Read every value below as a machine-learned estimate of what the stated method would give, not as a calculation or measurement. Some random noise has been added.

The ML-estimated HSE06 result for the binding energy for neutral pair from neutral constituents (energy released on pairing) of the manganese interstitial neighboring the sulfur interstitial in zircon (ZrSiO4) is 3.39 eV.
For bismuth on a host lattice site at the interface that Si(001) forms with Zn (hcp) (remark: an idealized interface), the interface segregation energy expected from ML-estimated r2SCAN is about -1.59 eV.
The ML-estimated r2SCAN number for the segregation energy per dopant atom of an extra sulfur atom between lattice sites at the interface of Ge(001) with an overlayer of AlLaO3 (remark: an idealized interface; a learned potential made the glass) is -0.9 eV.
For a system consisting of the TiAl(101)/baddeleyite-structured HfO2(-111) stack with a sheet density of 1.1e15 hydrogen atoms per cm² between the layers (remark: not checked against measurements), the ML-estimated r2SCAN work of separation after relaxation is 0.1 J/m².
Here the dopant segregation energy for a substitutional nitrogen atom at the buried interface of IrGe-covered Ge(110) (remark: an idealized interface) is given by ML-estimated r2SCAN as -0.5 eV.
System: a single arsenic atom replacing Si at the boundary between SiGe(110) and a film of ErSb (remark: an idealized interface); functional: ML-estimated r2SCAN; interfacial segregation energy (energy at the preferred interface site, taking the semiconductor interior as zero): -1.51 eV.
We report the ML-estimated r2SCAN best-site segregation energy for boron on a host lattice site at the interface of ZrGe on Si(111) (remark: an idealized interface) as about -1.23 eV.
For a monovacancy with three Si substituted in its first shell in Ge (germanium) with the Zn_i defect attached (remark: all defects neutral), the ML-estimated HSE06 interstitial trapping energy is 5.0 eV.
According to ML-estimated HSE06, the binding energy (positive if they attract) (between neutral defects) for a S(i)-Zn(i) pair in diamond-cubic Ge (Fd-3m) equals 1.4 eV.
